ML estimates (not calculations).

* Li2ZnOS [P3m1]: ML-r²SCAN (remark: without LO-TO splitting) highest phonon wavenumber at q = 0 (without LO–TO splitting) 608 cm^-1
* BaGa4O7 [P2/c, #13]: ML-r²SCAN (remark: without LO-TO splitting) highest phonon wavenumber at q = 0 (without LO–TO splitting) 837 cm^-1
* Na7PaO6 [R3, #146]: ML-r2SCANh (remark: without LO-TO splitting) highest phonon wavenumber at q = 0 (without LO–TO splitting) 598 cm^-1
* GeSiSe4 [P-1, #2]: ML-r²SCAN (remark: without LO-TO splitting) highest phonon wavenumber at q = 0 (without LO–TO splitting) 459 cm^-1
* CaO2 [I4/mmm, #139]: ML-PBE0 (remark: without LO-TO splitting) highest phonon wavenumber at q = 0 (without LO–TO splitting) 955 cm^-1
* AlMo2N5 [P-3, #147]: ML-r2SCANh (remark: without LO-TO splitting) highest phonon wavenumber at q = 0 (without LO–TO splitting) 1093 cm^-1
* CaHo2O2F4 [C2]: ML-r²SCAN (remark: without LO-TO splitting) highest phonon wavenumber at q = 0 (without LO–TO splitting) 575 cm^-1
* FrNi2Te3 [P-3m1, #164]: ML-r²SCAN (remark: without LO-TO splitting) highest phonon wavenumber at q = 0 (without LO–TO splitting) 247 cm^-1
* Gd2ScBO6 [P21/c]: ML-HSE06 (remark: without LO-TO splitting) highest phonon wavenumber at q = 0 (without LO–TO splitting) 923 cm^-1
* La2MgHgS5 [Cmc21, #36]: ML-r²SCAN (remark: without LO-TO splitting) highest phonon wavenumber at q = 0 (without LO–TO splitting) 360 cm^-1
* Li2SiO3 [C2/m]: ML-r²SCAN (remark: without LO-TO splitting) highest phonon wavenumber at q = 0 (without LO–TO splitting) 817 cm^-1
* Li4NbGe2N5 [P-4, #81]: ML-r²SCAN (remark: without LO-TO splitting) highest phonon wavenumber at q = 0 (without LO–TO splitting) 806 cm^-1
* Ti5Sn5Pt6Rh6Au2 [Fdd2, #43]: ML-r²SCAN (remark: without LO-TO splitting) highest phonon wavenumber at q = 0 (without LO–TO splitting) 254 cm^-1
* MnCd4 [R-3, #148]: ML-r²SCAN (remark: without LO-TO splitting) highest phonon wavenumber at q = 0 (without LO–TO splitting) 177 cm^-1
* LuNb2N3 [C2/m, #12]: ML-r²SCAN (remark: without LO-TO splitting) highest phonon wavenumber at q = 0 (without LO–TO splitting) 597 cm^-1
* NdCdTl [P63/mmc, #194]: ML-r²SCAN (remark: without LO-TO splitting) highest phonon wavenumber at q = 0 (without LO–TO splitting) 152 cm^-1
* Ca4PtW4O18 [C2/m]: ML-r²SCAN (remark: without LO-TO splitting) highest phonon wavenumber at q = 0 (without LO–TO splitting) 945 cm^-1
* MgV3O(PO4)3 [P21/m]: ML-r²SCAN (remark: without LO-TO splitting) highest phonon wavenumber at q = 0 (without LO–TO splitting) 1201 cm^-1
* GaPO3S [P1]: ML-r²SCAN (remark: without LO-TO splitting) highest phonon wavenumber at q = 0 (without LO–TO splitting) 1122 cm^-1
* Ni5Ge3 [C2/c]: ML-r²SCAN (remark: without LO-TO splitting) highest phonon wavenumber at q = 0 (without LO–TO splitting) 314 cm^-1
* Zn2GePtSeS3 [P21/c, #14]: ML-r²SCAN (remark: without LO-TO splitting) highest phonon wavenumber at q = 0 (without LO–TO splitting) 371 cm^-1
* Ge2B2MoWO13 [P-1, #2]: ML-r²SCAN (remark: without LO-TO splitting) highest phonon wavenumber at q = 0 (without LO–TO splitting) 1153 cm^-1
* PdIrF6 [R-3, #148]: ML-r²SCAN (remark: without LO-TO splitting) highest phonon wavenumber at q = 0 (without LO–TO splitting) 573 cm^-1
* ScW(PO4)3 [R-3m, #166]: ML-r²SCAN (remark: without LO-TO splitting) highest phonon wavenumber at q = 0 (without LO–TO splitting) 1292 cm^-1